Estimates from a network trained on simulations for real and hypothetical materials:

ML-DFT (r2SCAN) gives the (112) surface of Y5Cd4Zn in P4/mmm a work function φ of 3.51 eV. ML-r2SCAN+rVV10 with HSE06 band edges predicts that monolayer BiOI on Re(0001) (remark: this method failed a lab check) has a Schottky barrier Φ_n of -0.63 eV.